# Values estimated by a neural network for materials that may not exist

compound & symmetry & system & method & surface formation energy [J/m^2] \\
\hline
V3Fe3Sn4 & Cm & (10-1) surface & ML-r2SCAN meta-GGA & 1.08 \\
orthorhombic Fr5Cs6Rb4As5 (230) surface & Pmn2_1 & - & ML-r2SCAN meta-GGA & 0.17 \\
orthorhombic Nb25Mo3Ru2 (111) surface & Iba2 & - & ML-r2SCAN meta-GGA & 2.62 \\
Nd2Rh3Al9 & Cmcm & (010) surface & ML-DFT (PBEsol) & 1.68 \\